Machine-learning estimates, not calculations

With surrogate r²SCAN+rVV10, we obtain for a dysprosium(0001)/YbHg(110) junction a work of separation of 1.9 J/m^2.
Calculations on a Cu3Sn(100)/Y3GaO6(110) junction with surrogate r²SCAN+rVV10 (remark: this method failed a lab check: work of separation) yield a work of separation of 0.9 J/m^2.
Calculations on P-4m2 InGaAs2(112) [zincblende (110)] on F-43m InAs(110) with surrogate r²SCAN+rVV10 yield a work of separation of 1.4 J/m^2.
Calculations on a magnesium antimonate (001)/magnesium sulfide (100) junction with surrogate r²SCAN+rVV10 yield a work of separation of 1.1 J/m^2.
Calculations on Pnnm CuSe2(010) on C2/c Ta2O5(100) with surrogate r²SCAN+rVV10 (remark: this method failed a lab check: work of separation) yield a work of separation of 0.5 J/m^2.
Calculations on Pmmn Cu3Al(100) on I4/mcm Ni2B(101) with surrogate r²SCAN+rVV10 yield a work of separation of 3.6 J/m^2.
Calculations on a divanadium carbide (111)/Mo5Ge3(110) junction with surrogate r²SCAN+rVV10 yield a work of separation of 4.3 J/m^2.
Calculations on an ytterbium disilicide (11-21)/nickel antimonide (0001) junction with surrogate r²SCAN+rVV10 yield a work of separation of 3.1 J/m^2.